Output of a DFT surrogate for known or invented materials

formula, method, remark, electron injection barrier [eV]
NiTe2–1L-MoSe2 interface, ML-r2SCAN+rVV10 with HSE06 band edges, this method failed a lab check, 0.80
1T-TaS2–1L-Bi2Se3 interface, ML-r2SCAN+rVV10 with HSE06 band edges, this method failed a lab check, -0.20
monolayer MoSe2 on Pd(110), ML-r2SCAN+rVV10 with HSE06 band edges, this method failed a lab check, 0.97
monolayer PtS2 on VTe2, ML-r2SCAN+rVV10 with HSE06 band edges, this method failed a lab check, 0.74
monolayer α-In2Se3 (tetrahedral In down) on In(101), ML-r2SCAN+rVV10 with HSE06 band edges, this method failed a lab check, 0.15
monolayer BiOBr on graphite, ML-r2SCAN+rVV10 with HSE06 band edges, this method failed a lab check, -0.17
VSe2–1L-SnO interface, ML-r2SCAN+rVV10 with HSE06 band edges, this method failed a lab check, 2.77
Zr (10-10)–1L-WSSe (S side down) interface, ML-r2SCAN+rVV10 with HSE06 band edges, this method failed a lab check, 0.83
monolayer MoSi2N4 on NbC(100), ML-r2SCAN+rVV10 with HSE06 band edges, this method failed a lab check, 0.05
Ru (10-10)–1L-InSe interface, ML-r2SCAN+rVV10 with HSE06 band edges, this method failed a lab check, 1.02
PdTe2–1L-SnS2 interface, ML-r2SCAN+rVV10 with HSE06 band edges, this method failed a lab check, 0.26
Pd (110)–1L-MoSi2N4 interface, ML-r2SCAN+rVV10 with HSE06 band edges, this method failed a lab check, 0.45
TiN (100)–1L-SnSe interface, ML-r2SCAN+rVV10 with HSE06 band edges, this method failed a lab check, 0.09
ZrSiTe–1L-h-BN interface, ML-r2SCAN+rVV10 with HSE06 band edges, this method failed a lab check, 3.74
WSi2 (110)–1L-TiS3 interface, ML-r2SCAN+rVV10 with HSE06 band edges, this method failed a lab check, 0.14
monolayer α-In2Se3 (octahedral In down) on IrO2(110), ML-r2SCAN+rVV10 with HSE06 band edges, this method failed a lab check, 0.13